ML-r2SCAN+rVV10 gives Hf<sub>6</sub>Te<sub>68</sub>S<sub>26</sub> glass (remark: a learned potential made the glass) a Young's modulus of 19.9 GPa. ML-r²SCAN predicts that Fe<sub>56</sub>Ta<sub>6</sub>P<sub>38</sub> glass (remark: a learned potential made the glass; the modulus is about 15% above a fully relaxed glass's) has a Young's modulus of 157 GPa.